* face-centered cubic ruthenium metal, isolated Ga impurity: ML-r2SCAN meta-GGA enthalpy of solution from the pure element -0.33 eV
* In0.1875Al0.5Ga0.3125Sb/Ga0.75Al0.25Sb interface on a (001) In0.81Al0.19As substrate: ML-HSE06+SOC (remark: this method failed a lab check) valence band offset of the first layer with respect to the second layer -0.04 eV
* AgAl11O17 [P63/mmc]: ML-r²SCAN and r²SCAN+rVV10 ε(0) 10.6
* cadmium(II) selenide [Pbca, no. 61], Se_Cd–Cd_Se double antisite, charge: 0: ML-r2SCAN meta-GGA close anti-site pair energy 3.62 eV
* magnesium zinc beryllium oxide MgZnBeO3 [Pna2_1, no. 33]: ML-r2SCAN meta-GGA bulk modulus B_0 157 GPa
* amorphous niobium lanthanum oxide (La/(Nb+La) = 0.41): ML-r²SCAN+rVV10 (remark: a learned potential made the glass) mass density 5.33 g cm⁻³
* Tb3ScSbTe3Ir4 [R3m]: ML-r²SCAN+rVV10 shear modulus of elasticity 52 GPa
* a-Zr0.9Mg0.1O1.9/GaN gate stack: ML-r²SCAN with hybrid band edges (remark: a learned potential made the glass; this method failed a lab check) electron barrier height 1.38 eV